Machine-learning estimates for possibly hypothetical materials

- TiGa4Ir7 (P2_1): ML-HSE predicted bandgap 0.00 eV
- C12H9ClN4OS (P-1): ML-HSE predicted bandgap 3.36 eV
- CaV2O(AsO4)2 (Pnma): ML-HSE predicted bandgap 2.70 eV
- Cs10Be4Ge4O17 (P-43m): ML-HSE predicted bandgap 5.03 eV
- AgSmZrO4 (Pmc21): ML-HSE (remark: 4f levels left out) predicted bandgap 3.80 eV
- AgPdPbBr5 (P2_1/c): ML-HSE predicted bandgap 1.98 eV
- Sc2TeS2 (Immm): ML-HSE06 with spin-orbit coupling predicted bandgap 1.53 eV
- Cu2CdGeTeSe3 (P1): ML-HSE predicted bandgap 0.93 eV
- La7Nb24VO72 (P1): ML-HSE predicted bandgap 2.71 eV
- CoGaClO6 (P-31c): ML-HSE predicted bandgap 3.98 eV
- RhSi3As2 (P1): ML-HSE06+D3 predicted bandgap 0.79 eV
- ordered Ta0.25Nb1.75O5 (Immm): ML-G0W0 with spin-orbit coupling predicted bandgap 3.17 eV
- Li2MoO3(TeO3) (P2_1/c): ML-HSE predicted bandgap 4.32 eV
- Rb5Sc3In2S10 (R3m): ML-HSE predicted bandgap 2.55 eV
- Ca4As2Te (F222): ML-HSE predicted bandgap 1.99 eV
- NaHfO2(PO4)·4H2O (P4/n): ML-HSE predicted bandgap 6.97 eV